cubic CsTlF$_{3}$ [Fm$\bar{3}$m] by ML-r2SCAN meta-GGA => static dielectric constant ε$_{0}$ 12.2
monoclinic Hf$_{3}$WN$_{5}$ [P2/m] by ML-r2SCAN meta-GGA => predicted bandgap energy 0.00 eV
P21/c Mg3P2O8(011) on R-3 ZnPtF6(01-12) by ML-r²SCAN+rVV10 with HSE06 band edges => valence-band offset (Mg$_{3}$P$_{2}$O$_{8}$ minus ZnPtF$_{6}$) 0.65 eV
amorphous SiO$_{2}$/HfO$_{2}$ with a mixed-oxide dipole layer (75% Zr, 25% Ce) by ML-r2SCAN meta-GGA (remark: a learned potential made the glass; this method failed a lab check; the HfO2 is largely crystalline) => V$_{t}$ shift -0.294 V
monoclinic LaAs$_{2}$ (lanthanum diarsenide) [Cc], substitutional tellurium on the arsenic site (TeAs) by ML-r²SCAN with HSE06 band edges (remark: further charges may be stable) => (+/0) CTL above the VBM 0.88 eV
rhombohedral Sr$_{2}$La$_{6}$CuAs [R$\bar{3}$m] by ML-r2SCAN meta-GGA => plasma energy 1.77 eV
trigonal LiIn$_{8}$Ga$_{2}$AgTe$_{16}$ [P$\bar{3}$] by ML-r²SCAN+rVV10 => CBM effective mass 0.211 m_0
Ca$_{2}$In contact to F-terminated diamond(001) by ML-r2SCAN meta-GGA => interfacial energy -3.44 J/m^2
tetragonal NaMg$_{4}$(AsO$_{4}$)$_{3}$ [I$\bar{4}$2d] by ML-DD-RSH-CAM => predicted bandgap energy 8.00 eV
tetragonal FeCo$_{2}$Pt (112) [I$\bar{4}$m2] by ML-r2SCAN meta-GGA => surface energy σ 2.04 J/m^2
P21/m HfSe3(001) on I4/mmm K2MgH4(001) by ML-r²SCAN+rVV10 (remark: this method failed a lab check) => ideal work of separation 0.25 J/m^2
orthorhombic VCr$_{6}$Ge$_{6}$AsO$_{25}$ [Imm2] by ML-r²SCAN+U (remark: without LO-TO splitting) => highest-frequency Γ mode without LO–TO splitting 827 cm^-1
orthorhombic BaAl$_{2}$(PO$_{4}$)$_{2}$F$_{2}$ [P2$_{1}$2$_{1}$2$_{1}$] by ML-r2SCAN meta-GGA => optical permittivity ε$_{opt}$ 2.63
orthorhombic Ca$_{2}$ZnSb$_{2}$ [Ibam], diffusion of interstitial zinc, ion charge: 2, path: the easiest by ML-HSE06 on a learned potential's paths => E$_{m}$ 0.63 eV
amorphous titanium niobium scandium zirconium oxide (Ti$_{0.62}$Nb$_{0.25}$Sc$_{0.09}$Zr$_{0.04}$O$_{2.08}$) by ML-r²SCAN+rVV10 (remark: a learned potential made the glass) => Young's modulus 111 GPa
monoclinic RbCr$_{5}$S$_{8}$ [C2/m], neutral chromium vacancy defect (VCr), Cr-rich conditions by ML-r²SCAN+rVV10 => defect formation energy 4.33 eV